{"formula": "MnIn31As31Te", "sg": "Imm2, No. 44", "xc": "ML-r2SCAN+rVV10", "formation energy per atom [eV/atom]": -0.34}
{"formula": "Pr3Si2O7Br3", "sg": "P2_1, No. 4", "xc": "ML-DFT-r2SCAN", "total (electronic + ionic) dielectric constant": 12.4}
{"formula": "Y3Al8Ga", "sg": "R3m", "xc": "ML-DFT-r2SCAN", "intraband plasma frequency [eV]": 3.82}
{"formula": "interface between Cu3Au (111) and VSi2 (0001) (C40 type)", "xc": "ML-r2SCAN+rVV10", "remark": "this method failed a lab check", "work of separation (WoS) [J m⁻²]": 2.99}
{"formula": "interface of β-Ga2O3 with β-Al0.75In0.5Ga0.75O3, strained to β-Al0.75Ga1.25O3 (001)", "xc": "an ML model of a dielectric-dependent hybrid + spin-orbit coupling", "remark": "this method failed a lab check", "band offset VBM(β-Ga2O3) − VBM(β-Al0.75In0.5Ga0.75O3) [eV]": -0.20}
{"formula": "NaLa(TiO3)2", "sg": "Pmc2_1, No. 26", "xc": "ML-r2SCAN+rVV10", "predicted band gap Eg [eV]": 2.97}
{"formula": "non-crystalline Ge–As–Te–Se (6 at.% Ge, 26 at.% As, 19 at.% Te and 49 at.% Se)", "xc": "ML-r2SCAN+D3", "remark": "a learned potential made the glass", "E_form [eV/atom]": -0.01}
{"formula": "NiPt2Be3", "sg": "P-3m1, No. 164", "xc": "ML-DFT-r2SCAN", "bulk modulus [GPa]": 216}
{"formula": "interface of KNbO3 with K0.5Ag0.5Ta0.25Nb0.75O3, strained to KNb0.75Sb0.25O3 (001)", "xc": "an ML model of a dielectric-dependent hybrid + spin-orbit coupling", "remark": "this method failed a lab check", "band offset CBM(K0.5Ag0.5Ta0.25Nb0.75O3) − CBM(KNbO3) [eV]": 0.13}
{"formula": "Cmcm Al2TiO5(010) on P42/mnm GeO2(100)", "xc": "ML-r2SCAN+rVV10 with HSE06 band edges", "band offset VBM(Al2TiO5) − VBM(GeO2) [eV]": 0.16}
{"formula": "RbSb", "sg": "P2_12_12_1, No. 19", "xc": "ML-DFT-r2SCAN", "effective mass of electrons [mₑ]": 0.49}
{"formula": "KErO2", "sg": "R-3m, No. 166", "case": "interstitial oxygen (O_i), under the most favorable growth conditions for the defect", "xc": "ML-r2SCAN with HSE06 band edges", "remark": "further charges may be stable", "energy of defect formation with the Fermi level at the gap centre [eV]": 2.25}